Ba0.5Pb0.5Ti0.75Ge0.25O3/CaSnO3 heterostructure, (001) orientation, at the in-plane lattice constant of LaAl0.5Y0.5O3 by an ML model of a dielectric-dependent hybrid with spin–orbit coupling (remark: this method failed a lab check) -> barrier height for holes going from the first layer to the second layer 1.5 eV
(011) Bi2 Cu1 O10 Te2 surface [P-1, No. 2], from the bulk band edges by ML-HSE06 hybrid DFT -> valence band maximum below the vacuum level 7.3 eV
O3 Ti1 Zn1 [P-1, No. 2] by ML-r2SCAN meta-GGA -> hole effective mass 2.8 m0
LaB6/InAs(110) interface by ML-r2SCAN meta-GGA -> specific interface energy γi 1.1 J m-2
Ga2 Zn3 Zr2 [C2/m, No. 12] by ML-r2SCAN meta-GGA -> E_form -0.4 eV per atom
Au1 Mg1 [Pm-3m, No. 221] by ML-r2SCAN meta-GGA -> ρ(300 K) 6 μΩ cm
ZnLa4Ce3O13 [R-3] by ML-r2SCAN meta-GGA -> E_form -3.5 eV per atom
non-crystalline SnO2-ZnO-CaO-Ga2O3 (molar ratio 61.5:20.8:13.5:4.2) by ML-r2SCAN+rVV10 (remark: a learned potential made the glass) -> E_form -1.9 eV per atom
amorphous B0.6Hf0.4O1.7/GaAs by ML-r2SCAN with hybrid band edges (remark: a learned potential made the glass; this method failed a lab check) -> conduction band offset (CBO, the insulator minus the semiconductor) 2.9 eV
Cs2 H1 Sb1 [Cmcm, No. 63] by ML-r2SCAN+rVV10 -> electron band mass 0.4 m0
P4/mmm NbIr(101) on Pnma YF3(010) by ML-r2SCAN+rVV10 with HSE06 band edges (remark: this method failed a lab check) -> Schottky barrier height for electrons 3.3 eV
BaF2(110) (Fm-3m)/LiCl(100) (Fm-3m) heterointerface by ML-r2SCAN+rVV10 with HSE06 band edges -> barrier height for holes going from the film to the substrate -2.1 eV
Rb2UF8 [Imm2] by ML-r2SCAN meta-GGA -> hole effective mass 19 m0
Cr1 P1 Se1 [P2_1/c, No. 14], I-for-Se substitution (ISe) by ML-r2SCAN with HSE06 band edges (remark: further charges may be stable) -> ε(-/0) − Ev 1.2 eV
F2 Zn1 [P4_2/mnm, No. 136] by ML-r2SCAN+U and HSE06 -> static dielectric constant 7
Co3Pt on amorphous HfSiO4 by ML-r2SCAN meta-GGA (remark: a learned potential made the glass; this method failed a lab check) -> effective work function 4.7 eV